Estimated by a model fitted to DFT

α-quartz SiO₂, Lu_{Si}–P_{O} pair by ML-predicted hybrid DFT (HSE06) -> Eb ((Lu_{Si}-P_{O}) (q = -2) formed from Lu_{Si} (q = -1) + P_{O} (q = -1), positive means attraction) -0.71 eV
4H-SiC, Ag_{C}–Nᵢ pair by ML-hybrid DFT (HSE06) -> Eb ((Ag_{C}-Nᵢ) (q = +2) formed from Ag_{C} (q = +1) + Nᵢ (q = +1), positive means attraction) 1.23 eV
HfZrO₄ (#7), Cd_{Zr}–Si_{Hf} pair, an ordered alloy by ML-hybrid DFT (HSE06) -> Eb ((Cd_{Zr}-Si_{Hf}) (q = -1) formed from Cd_{Zr} (q = -1) + Si_{Hf} (q = 0), positive means attraction) 0.77 eV
C (Fd-3m), Ag on C's site next to O on C's site by ML-predicted hybrid DFT (HSE06) -> Eb ((Ag_{C}-O_{C}) (q = -2) formed from Ag_{C} (q = -2) + O_{C} (q = 0), positive means attraction) 5.27 eV
antiferrodistortive SrTiO₃, P_{Sr}–Ta_{Ti} pair by surrogate hybrid DFT (HSE06) -> Eb ((P_{Sr}-Ta_{Ti}) (q = +2) formed from P_{Sr} (q = +1) + Ta_{Ti} (q = +1), positive means attraction) 0.08 eV
monoclinic ZrO2 (P21/c), C on Zr's site next to Ge on Zr's site by ML-hybrid DFT (HSE06) -> Eb ((C_{Zr}-Ge_{Zr}) (q = -4) formed from C_{Zr} (q = -2) + Ge_{Zr} (q = -2), positive means attraction) 0.32 eV
wurtzite GaN, Li_{Ga}–Te_{N} pair by ML-hybrid DFT (HSE06) -> Eb ((Li_{Ga}-Te_{N}) (q = +3) formed from Li_{Ga} (q = +1) + Te_{N} (q = +2), positive means attraction) 4.17 eV
α-CaF₂, Te_{F}–Niᵢ pair by surrogate hybrid DFT (HSE06) -> Eb ((Te_{F}-Niᵢ) (q = +6) formed from Te_{F} (q = +3) + Niᵢ (q = +3), positive means attraction) -1.82 eV
monoclinic HfO₂, Nb_{Hf}–Liᵢ pair by ML-predicted hybrid DFT (HSE06) -> Eb ((Nb_{Hf}-Liᵢ) (q = -1) formed from Nb_{Hf} (q = -1) + Liᵢ (q = 0), positive means attraction) 0.37 eV
diamond-cubic Ge, Ag_{Ge}–Co_{Ge} pair by ML-estimated hybrid DFT (HSE06) -> Eb ((Ag_{Ge}-Co_{Ge}) (q = -1) formed from Ag_{Ge} (q = -1) + Co_{Ge} (q = 0), positive means attraction) 0.85 eV
rutile GeO2 (P42/mnm), Ga on Ge's site next to Lu on Ge's site by estimated hybrid DFT (HSE06) -> Eb ((Ga_{Ge}-Lu_{Ge}) (q = -1) formed from Ga_{Ge} (q = -1) + Lu_{Ge} (q = 0), positive means attraction) 0.26 eV
cubic GaAs, Na_{Ga}–Niᵢ pair by ML-hybrid DFT (HSE06) -> Eb ((Na_{Ga}-Niᵢ) (q = -1) formed from Na_{Ga} (q = -1) + Niᵢ (q = 0), positive means attraction) 0.89 eV
c-Si, Pd_{Si}–Ti_{Si} pair by ML-hybrid DFT (HSE06) -> Eb ((Pd_{Si}-Ti_{Si}) (q = -1) formed from Pd_{Si} (q = -1) + Ti_{Si} (q = 0), positive means attraction) 0.5 eV
rhombohedral LaAlO₃, O_{La}–Mnᵢ pair by ML-estimated hybrid DFT (HSE06) -> Eb (neutral defects, positive means attraction) 4.22 eV
alpha-Al2O3 (R-3c), Ge on Al's site next to Ta on Al's site by estimated hybrid DFT (HSE06) -> Eb (neutral defects, positive means attraction) 2.03 eV
cubic Sc₂O₃ (#206), B_{Sc}–Cuᵢ pair by surrogate hybrid DFT (HSE06) -> Eb ((B_{Sc}-Cuᵢ) (q = -1) formed from B_{Sc} (q = 0) + Cuᵢ (q = -1), positive means attraction) 2.1 eV